# Properties predicted by machine learning for possibly hypothetical materials (not calculations)

| crystal | space group | functional | shear modulus G [GPa] |
|---|---|---|---|
| AuScSnS3 | Cmcm | ML-DFT-r2SCAN | 26.0 |